Machine-learning estimates, not calculations

formula & functional & remark & work of separation W$_{sep}$ [J m⁻²] \\
\hline
strontium carbonate (100)/indium fluoride (01$\bar{1}$2) & ML-estimated r2SCAN+rVV10 & - & 1.1 \\
pentatungsten trisilicide (101)/rhombohedral gallium oxide (01$\bar{1}$2) & ML-estimated r2SCAN+rVV10 & this method failed a lab check: work of separation & 2.4 \\
YGe(001)/tetragonal yttrium disilicide (001) & ML-estimated r2SCAN+rVV10 & - & 1.7 \\
rhombohedral copper aluminum oxide (01$\bar{1}$2)/barium stannate (110) & ML-estimated r2SCAN+rVV10 & - & 1.6 \\